V2Cr3Si4Mo4C4 (P4/nmm) was studied in ML-DFT-r2SCAN, where its v_t equals 4.66 km s⁻¹.
Within ML-r2SCAN+rVV10, arsenic pentafluoride (AsF5) (P63/mmc) is found to have a v_t of 1.37 km s⁻¹.
ordered Hf0.5Ti0.5Ir3 (P4/mmm) was studied in ML-DFT-r2SCAN, where its v_t equals 3.03 km s⁻¹.
Within ML-r2SCAN+rVV10, NaLi2La5Sm10Te12 (Pm) is found to have a v_t of 2.08 km s⁻¹.